Surrogate-model predictions

According to estimated HSE06 hybrid DFT, P on Si's site next to Re on Si's site in β-Si3N4 (space group P63/m) (remark: shallow levels aren't counted) has a (4-/3-) CTL above the VBM of 5.52 eV. According to ML-predicted HSE06 hybrid DFT, the complex formed by the N interstitial and the Co interstitial in diamond cubic Si (space group Fd-3m, cubic) (remark: shallow levels aren't counted) has a (0/+) CTL above the VBM of 0.19 eV.